Estimates from a network trained on simulations for possibly hypothetical materials (not simulated directly):

* orthorhombic FeGe₄P₄ [Cmmm]: ML-r2SCAN + spin-orbit coupling conduction spin splitting 0.0 meV
* rhombohedral Mg₂Zn₁₅Ga₂ [R3̄m]: ML-r2SCAN reflectance (450 nm) 81.5 %